Estimates, from a fitted model

# ML-estimated Debye temperature [kelvin]; ML-estimated hardness [GPa]
Y3In3Ir2: 227, 4.14
LaIrSn4Si2: 254, 4.15
HgP₂: 251, 3.60
O₄GaCa₂: 492, 5.9
ZnIn: 166, 0.52
EuAgPd: 188, 2.22
Nb₀.₈CoSb₀.₉₈P₀.₀₂: 382, 7.8
Rb(SiTe)₂: 175, 2.07
Ru₂Hf₀.₉₂Yb₀.₀₈Si: 431, 11.2
Al₆FeCu₅MoW₇: 383, 9.5
ZnLa₂O₄: 381, 6.1
Ga₆Cu₆S: 318, 4.42
ReSiPt [Ima2, no. 46]: 307, 9.8
YBe₂: 492, 6.2
La₂GeIr₂: 199, 5.1
BaNiTe₃W: 159, 2.40
NiP4: 521, 9.9
Rb₂₄Si₁₃₆: 446, 6.2
Na₂GeTe₃: 150, 0.97
Na3Zn2SbO6: 477, 3.50
KPSr₂: 153, 0.82
FeCo₀.₉₅Mn₀.₉₅O₄: 508, 8.1
P₂Au: 284, 5.2
TiNi2O4: 581, 9.0
Ni₀.₇₁Na₀.₂₉SbO₃: 499, 8.5
VNi₂Ge: 266, 4.24
SrPtAl₃: 317, 5.6
Gd₃Fe₄Sn₄: 263, 3.59
LaPt₀.₂Si₁.₈ [P6/mmm, no. 191]: 365, 6.4
YCu₄Se: 282, 3.69
ZrCu0.95Ni0.05: 258, 5.2
Mo₄Ga₂₀.₁S₀.₉: 281, 4.30